Assume the ML-estimated band gap of CsSn₀.₃Ge₀.₇Br₃ is 2.48 electron-volts.
Subject: CaSe₂Ge₉ ML-estimated θ_D
Hi, the value is 269 kelvin.
Li₁₂Sb₄S₁₃? ML-estimated enthalpy of formation is -1.08 eV/at..